Estimates, from a fitted model

compound | ML-estimated band gap [electronvolts]
Ag3 Be2 In3 S8: 2.40
Hf0.2Mg0.8N: 2.69
Ga2 Pb1 S5 Sr1: 2.63
BaO6 (barium ozonide): 1.82
Rb2SnCl5.88Br0.12: 4.30
Ir1.2Te4.8Br2O11: 2.29
BaCeCsS3: 2.61
ScAgGeTe4: 0.38
SrPt0.7Al0.3O3: 1.92
LiMgP3Sr3: 1.77
LiGa0.95Al0.05O2 (Pna2_1): 5.67
Zr3Ni3Sb3.96Si0.04: 0.23
CaBeWF8: 2.85
Tc3HgBr13: 1.53
CsTi0.09W1.91O6 (Fd-3m): 2.75
Ba1 Ga1 O1 Sb1: 0.91
Mg2 Se4 Si1: 3.02
Ga4 Pb1 Te3: 0.77
Pd2NCl0.95Br0.05: 1.17
Sr2SmTaO6: 4.44
Rh0.4Ir0.6Sb3: 0.20
O1 Pr1 S2 Sb1: 1.39
ZnSnP1.67Sb0.33: 1.25
Al0.01Mg0.99Sb0.01Te0.99: 3.36